Machine-learning estimates, not calculations

crystal  symmetry  system  theory  result
Ru  -  vacancy-assisted Be on Ru sites (with V_Ru), hcp  ML-estimated r2SCAN  migration barrier 1.7 eV
Cu2O  Pn-3m  interstitial Al diffusion, cuprite, charge +3  ML-HSE06  migration enthalpy 0.79 eV
Y2O3  Ia-3  +4 state of Pd interstitial, bixbyite  surrogate HSE06  energy barrier for diffusion (excluding formation) 2.01 eV
SiC  P63mc  Bi_i(+3), 4H  surrogate HSE06  kinetic barrier to long-range diffusion 3.27 eV
GeO2  P3121  diffusing Ag interstitials [+2], α-quartz  ML-r2SCAN  diffusion barrier 0.26 eV
ZrSiO4  I41/amd  Br in interstitial configuration with charge -1, zircon-type  ML-r2SCAN  migration barrier 0.16 eV
rutile TiO2  -  +1 state of interstitial Fe  estimated HSE06  hopping barrier for long-range diffusion 0.66 eV
hafnon, HfSiO4  -  Ru in interstitial configuration in the +4 charge state  ML-estimated HSE06  long-range migration barrier 1.54 eV